# Properties predicted by machine learning for possibly hypothetical materials (not calculations)

[ML-HSE06+D3] CdCaSe2 (Pmn21, #31), neutral Vac_Se defect, selenium chemical potential at its upper limit: E_form = 3.04 eV